A fitted model's guesses for known or invented materials (not calculations):

crystal  space group  method  surface energy [J m⁻²]
(001)-oriented Sr5YO6 surface  C2/m  ML-DFT-r2SCAN  0.60